Estimated by a model fitted to DFT

According to ML-predicted r2SCAN+rVV10, a cubic Ac (100)/rhombohedral Al2O3 (0001) junction (remark: this method failed a lab check: work of separation) has an ideal work of separation of 2.02 J m⁻².

At the ML-predicted r2SCAN+rVV10 level, a tetragonal V8N (100)/tetragonal AgGaTe2 (110) junction (remark: this method failed a lab check: work of separation) shows an ideal work of separation of 2.59 J m⁻².

At the ML-predicted r2SCAN+rVV10 level, Pd(001) on TiSi(210) (FeB structure) (remark: this method has passed no lab check, and failed one on pairs that react) shows an ideal work of separation of 4.21 J m⁻².

At the ML-predicted r2SCAN+rVV10 level, a cubic HfO2 (111)/monoclinic Ba2TiO4 (010) junction shows an ideal work of separation of 1 J m⁻².

According to ML-predicted r2SCAN+rVV10, a hexagonal Tl (10-10)/hexagonal Hf (10-10) junction has an ideal work of separation of 2.14 J m⁻².

At the ML-predicted r2SCAN+rVV10 level, a cubic CuAu3 (100)/tetragonal ThCl4 (001) junction (remark: this method failed a lab check: work of separation) shows an ideal work of separation of 0.54 J m⁻².

According to ML-predicted r2SCAN+rVV10, Ag(111) on HfSiO4(101) (zircon structure) (remark: this method failed a lab check: a work of adhesion's change between two substrates) has an ideal work of separation of 0.94 J m⁻².

According to ML-predicted r2SCAN+rVV10, a cubic NbRh3 (100)/hexagonal Ti3AlC2 (0001) junction has an ideal work of separation of 5.65 J m⁻².